ML-r2SCAN predicts that Al and Mg on each other's sites in MgLuAlO4 (space group Cmcm) (charge: 0) has an energy to exchange two nearby atoms of 1.2 eV. ML-r2SCAN predicts that a single Mg ↔ Gd site swap in BaGd2Mg3TiO9 (space group P1) (charge: 0) has an energy to exchange two nearby atoms of 1.3 eV. ML-r2SCAN gives a single Ni ↔ Sc site swap in NiSc2SbO6 (space group I212121) (charge: 0) an energy to exchange two nearby atoms of 0.1 eV. ML-r2SCAN gives a single B ↔ Ir site swap in GdIr2B2 (space group Fddd) (charge: 0) an energy to exchange two nearby atoms of 2.5 eV. ML-r2SCAN predicts that a single In ↔ Ac site swap in Ac2InTe (space group Cmcm) (charge: 0) has an energy to exchange two nearby atoms of 3.3 eV. ML-r2SCAN+rVV10 predicts that Po and Te on each other's sites in PoTeSe (space group P3m1) (charge: 0) has an energy to exchange two nearby atoms of 0.2 eV. ML-r2SCAN predicts that Fe and Si on each other's sites in ThFe4Si2 (space group Pnnm) (charge: 0) has an energy to exchange two nearby atoms of 1.4 eV. ML-r2SCAN predicts that a single Ir ↔ Zn site swap in IrZn (space group Pm-3m) (charge: 0) has an energy to exchange two nearby atoms of 1.0 eV. ML-r2SCAN predicts that a single O ↔ Hf site swap in Sr2HfO4 (space group Pbam) (charge: 0) has an energy to exchange two nearby atoms of 9.4 eV. ML-r2SCAN gives a single Fe ↔ Ni site swap in Hf4Mn3FeNi4Pt12 (space group I4/mmm) (charge: 0) an energy to exchange two nearby atoms of 0.1 eV. ML-r2SCAN gives P and Ti on each other's sites in TiP (space group P63/mmc) (charge: 0) an energy to exchange two nearby atoms of 7.1 eV. ML-r2SCAN predicts that a single Cu ↔ Fe site swap in CaFeCuC (space group P4/nmm) (charge: 0) has an energy to exchange two nearby atoms of 1.2 eV. ML-r2SCAN predicts that a single Os ↔ Rb site swap in RbOsO4 (space group I41/a) (charge: 0) has an energy to exchange two nearby atoms of 5.7 eV. ML-r2SCAN+rVV10 predicts that a single S ↔ Ge site swap in GeS (germanium monosulfide) (space group Pnma) (charge: 0) has an energy to exchange two nearby atoms of 3.6 eV. ML-r2SCAN predicts that a single Ni ↔ Sc site swap in Ni2BaSc (space group P63/mmc) (charge: 0) has an energy to exchange two nearby atoms of 2.5 eV. ML-r2SCAN predicts that a single Ga ↔ Ta site swap in Ta3Ga (space group Pm-3n) (charge: 0) has an energy to exchange two nearby atoms of 0.0 eV.